Crystal & Method & Remark & Result \\
\hline
InSe(0001) (P63/mmc)/SiO2(100) (I-42d) junction & ML-r2SCAN+rVV10 with HSE06 band edges & - & valence band offset of InSe with respect to SiO2 3.78 eV \\
trigonal BaMg2Sb2(10-11)/orthorhombic FeSe2(101) junction & ML-r2SCAN+rVV10 with HSE06 band edges & - & valence band offset of BaMg2Sb2 with respect to FeSe2 0.59 eV \\
SiO2(110) (I-42d)/TiO2(100) (P42/mnm) junction & ML-r2SCAN+rVV10 with HSE06 band edges & - & valence band offset of SiO2 with respect to TiO2 -1.38 eV \\
orthorhombic FeAs2(101)/tetragonal BaTiO3(100) junction & ML-r2SCAN+rVV10 with HSE06 band edges & - & valence band offset of FeAs2 with respect to BaTiO3 2.40 eV \\
orthorhombic TcP3(100)/orthorhombic ScAlN2(010) [wurtzite (10-10)] junction & ML-r2SCAN+rVV10 with HSE06 band edges & - & valence band offset of TcP3 with respect to ScAlN2 1.97 eV \\
orthorhombic CaTiO3(010)/tetragonal CaGeN2(110) junction, coincidence cell 2 & ML-r2SCAN+rVV10 with HSE06 band edges & - & valence band offset of CaTiO3 with respect to CaGeN2 -1.57 eV \\
tetragonal Zn3P2(100)/rhombohedral Al2O3(11-23) junction, coincidence cell 2 & ML-r2SCAN+rVV10 with HSE06 band edges & - & valence band offset of Zn3P2 with respect to Al2O3 3.68 eV \\
tetragonal CsN3(112)/tetragonal SnO2(110) junction & ML-r2SCAN+rVV10 with HSE06 band edges & - & valence band offset of CsN3 with respect to SnO2 1.11 eV \\
cubic MgS(100)/orthorhombic Sc2Se3(001) junction & ML-r2SCAN+rVV10 with HSE06 band edges & - & valence band offset of MgS with respect to Sc2Se3 -1.15 eV \\
hexagonal BeO(10-10)/tetragonal CaCrO4(110) junction & ML-r2SCAN+rVV10 with HSE06 band edges & - & valence band offset of BeO with respect to CaCrO4 0.81 eV \\
Fm-3m BaS(100) on R-3c CaCO3(21-34) & ML-r2SCAN+rVV10 with HSE06 band edges & - & valence band offset of BaS with respect to CaCO3 2.22 eV \\
tetragonal PrSF(001)/rhombohedral RbNdS2(10-14) junction & ML-r2SCAN+rVV10 with HSE06 band edges & 4f levels left out & valence band offset of PrSF with respect to RbNdS2 -0.44 eV \\
cubic K2SiF6(110)/cubic CdSe(100) junction & ML-r2SCAN+rVV10 with HSE06 band edges & - & valence band offset of K2SiF6 with respect to CdSe -5.06 eV \\
trigonal MgI2(0001)/cubic RuTe2(110) junction & ML-r2SCAN+rVV10 with HSE06 band edges & - & valence band offset of MgI2 with respect to RuTe2 -1.55 eV \\
P-4m2 AlGaAs2(100) [zincblende (110)] on Fm-3m K2SiF6(110) & ML-r2SCAN+rVV10 with HSE06 band edges & - & valence band offset of AlGaAs2 with respect to K2SiF6 6.42 eV \\
tetragonal AgGaSe2(110)/monoclinic AlGa3N4(010) [wurtzite (11-20)] junction & ML-r2SCAN+rVV10 with HSE06 band edges & - & valence band offset of AgGaSe2 with respect to AlGa3N4 1.12 eV \\
orthorhombic Y3TaO7(110)/SiC(110) (F-43m) junction & ML-r2SCAN+rVV10 with HSE06 band edges & - & valence band offset of Y3TaO7 with respect to SiC -1.96 eV \\
Cmcm CaPtO3(110) on Fm-3m KBr(110) & ML-r2SCAN+rVV10 with HSE06 band edges & - & valence band offset of CaPtO3 with respect to KBr 1.55 eV \\
tetragonal ZnF2(101)/cubic GaAs(100) junction, coincidence cell 4 & ML-r2SCAN+rVV10 with HSE06 band edges & - & valence band offset of ZnF2 with respect to GaAs -4.67 eV \\
cubic CaS(100)/rhombohedral B6O(01-12) junction & ML-r2SCAN+rVV10 with HSE06 band edges & - & valence band offset of CaS with respect to B6O -1.23 eV \\
I-42d CdGeAs2(101) on R-3m SrZrN2(10-14) & ML-r2SCAN+rVV10 with HSE06 band edges & - & valence band offset of CdGeAs2 with respect to SrZrN2 0.44 eV \\
orthorhombic CaH2(001)/monoclinic As2Se3(010) junction & ML-r2SCAN+rVV10 with HSE06 band edges & - & valence band offset of CaH2 with respect to As2Se3 -0.37 eV \\
orthorhombic YFeO3(001)/orthorhombic LaFeO3(001) junction, coincidence cell 2 & ML-r2SCAN+rVV10 with HSE06 band edges & - & valence band offset of YFeO3 with respect to LaFeO3 -0.07 eV \\
orthorhombic Ag2SO4(001)/tetragonal Th2N2Te(103) junction & ML-r2SCAN+rVV10 with HSE06 band edges & - & valence band offset of Ag2SO4 with respect to Th2N2Te -2.21 eV \\
orthorhombic Bi2GeO5(100)/hexagonal MoTe2(0001) junction, coincidence cell 2 & ML-r2SCAN+rVV10 with HSE06 band edges & - & valence band offset of Bi2GeO5 with respect to MoTe2 -2.46 eV \\
hexagonal ZnO(11-20)/rhombohedral BaTiO3(11-20) junction, coincidence cell 2 & ML-r2SCAN+rVV10 with HSE06 band edges & - & valence band offset of ZnO with respect to BaTiO3 0.51 eV \\
cubic HfO2(110)/orthorhombic Bi2TeO6(111) junction & ML-r2SCAN+rVV10 with HSE06 band edges & - & valence band offset of HfO2 with respect to Bi2TeO6 0.09 eV \\
tetragonal ZnF2(100)/cubic GaSb(111)A junction & ML-r2SCAN+rVV10 with HSE06 band edges & - & valence band offset of ZnF2 with respect to GaSb -5.20 eV \\
cubic KMgF3(100)/monoclinic NiPS3(001) junction & ML-r2SCAN+rVV10 with HSE06 band edges & - & valence band offset of KMgF3 with respect to NiPS3 -2.24 eV \\
C2/m Lu2Si2O7(110) on I-42d CuGaS2(110) & ML-r2SCAN+rVV10 with HSE06 band edges & - & valence band offset of Lu2Si2O7 with respect to CuGaS2 -2.97 eV \\
Fm-3m CaO(100) on Pmn21 AgCd2GaS4(110), fit 2 & ML-r2SCAN+rVV10 with HSE06 band edges & - & valence band offset of CaO with respect to AgCd2GaS4 -0.52 eV \\
cubic InAs(100)/tetragonal ZnSnAs2(100) junction & ML-r2SCAN+rVV10 with HSE06 band edges & - & valence band offset of InAs with respect to ZnSnAs2 -0.13 eV \\